# Properties predicted by machine learning for possibly hypothetical materials (not first-principles results)

GeNa₂O₆U (#84)
functional: ML-r2SCAN
ionic permittivity: 6.4

Cu₇Pd₂₇Zn₅Zr (#123)
functional: ML-r2SCAN
width of hyperbolic range: 0.000 eV